# Machine-learning estimates for possibly hypothetical materials (not simulated directly)

When a-BiAsTeS (atomic ratio Bi:As:Te:S = 4:28:59:9) is calculated with ML-r2SCAN+rVV10 (remark: a learned potential made the glass), the volumetric mass density is 5.32 g/cm3. We ran ML-HSE06 on a learned potential's paths on Ho vacancy diffusion in Ho₃PON₄ (space group I4/mcm) (ion charge: 3, path: the easiest) and found that its diffusion barrier is 2.67 eV.